Learned estimates of DFT results for materials that may not exist (not calculations):

glassy Ge15Te58Se27 (at.%) by ML-r2SCAN+D3 (remark: a learned potential made the glass) => estimated Eg (without band tails) 1.07 eV
Ru3Ni3SiP2 (P-62m, No. 189), (11-21) face by ML-r2SCAN meta-GGA => surface energy 1.86 J m⁻²